Output of a DFT surrogate for known or invented materials.

crystal	theory	remark	formation energy [eV/atom]
amorphous B0.33N0.56H0.11 (2.415 g/cm3)	ML-r2SCAN+rVV10	a learned potential made the glass	-0.93
amorphous La2O3-Sc2O3-HfO2 (molar ratio 45:35.1:19.8)	ML-r2SCAN+rVV10	a learned potential made the glass	-3.76
amorphous Ge44Al36Se20	ML-r2SCAN+rVV10	a learned potential made the glass	-0.28
amorphous Si0.7B0.3O1.44N0.27	ML-r2SCAN+rVV10	a learned potential made the glass	-2.49
amorphous Co68Ta19B10Fe3	ML-r²SCAN	a learned potential made the glass	0.01
amorphous Zr74B26	ML-r²SCAN	a learned potential made the glass	-0.16
amorphous Ge28As54Ba18	ML-r2SCAN+rVV10	a learned potential made the glass	-0.39
amorphous Ga2O3-SnO2-ZnO (molar ratio 35.1:56.8:8.1)	ML-r2SCAN+rVV10	a learned potential made the glass	-1.86
amorphous Cu74Hf26 oxide	ML-r2SCAN+rVV10	a learned potential made the glass	-2.03
amorphous WO3/Al2O3-doped SiO2 (18.3 mol% WO3 and 1.5 mol% Al2O3)	ML-r2SCAN+rVV10	a learned potential made the glass	-2.77
amorphous Mg51Si49 oxynitride with 30% N	ML-r2SCAN+rVV10	a learned potential made the glass	-2.41
amorphous Te39Sb34Ge27	ML-r2SCAN+rVV10	a learned potential made the glass	0.08
amorphous Fe69Pd27Hf4	ML-r²SCAN	a learned potential made the glass	0.04
amorphous Fe47Zr25Ta14Hf14	ML-r²SCAN	a learned potential made the glass	0.10
amorphous ZnO-SiO2-Al2O3 (molar ratio 72.7:20.3:7)	ML-r2SCAN+rVV10	a learned potential made the glass	-2.15
amorphous Se46Sb32Te22	ML-r2SCAN+rVV10	a learned potential made the glass	-0.09
amorphous ZnO-In2O3-ZrO2 (molar ratio 50.9:24.2:24.8)	ML-r2SCAN+rVV10	a learned potential made the glass	-2.14
amorphous Ni50Zr23Te16B11	ML-r²SCAN	a learned potential made the glass	-0.36
amorphous Lu2O3-SiO2-HfO2 (molar ratio 27.4:49.7:22.9)	ML-r2SCAN+rVV10	a learned potential made the glass	-3.44
amorphous H60Sc36Sr4 oxide	ML-r2SCAN+rVV10	a learned potential made the glass	-2.70
amorphous Te36In32Ge20Ga12	ML-r2SCAN+rVV10	a learned potential made the glass	-0.13
amorphous Na0.86Al0.14O0.31N0.22	ML-r2SCAN+rVV10	a learned potential made the glass	-1.31
amorphous Ge64Pb23Se13	ML-r2SCAN+rVV10	a learned potential made the glass	0.04
amorphous MgO-SnO2-Ga2O3 (molar ratio 67.4:25.7:7)	ML-r2SCAN+rVV10	a learned potential made the glass	-2.41
amorphous Hf74Y20Al6 oxide	ML-r2SCAN+rVV10	a learned potential made the glass	-3.75
amorphous Fe55B25N20	ML-r²SCAN	a learned potential made the glass	-0.01
amorphous HfO2-Al2O3-ZrO2 (molar ratio 72.1:16.3:11.6)	ML-r2SCAN+rVV10	a learned potential made the glass	-3.60
amorphous Se52As30Si10Ge8	ML-r2SCAN+rVV10	a learned potential made the glass	-0.15
amorphous Y44B23Co22Hf11	ML-r²SCAN	a learned potential made the glass	-0.09
amorphous TeO2-Al2O3 (molar ratio 69.3:30.7)	ML-r2SCAN+rVV10	a learned potential made the glass	-1.97
amorphous Si0.63Al0.37O0.85N0.64	ML-r2SCAN+rVV10	a learned potential made the glass	-2.15
amorphous Zr0.63Si0.22Hf0.15O1.33N0.44	ML-r2SCAN+rVV10	a learned potential made the glass	-2.98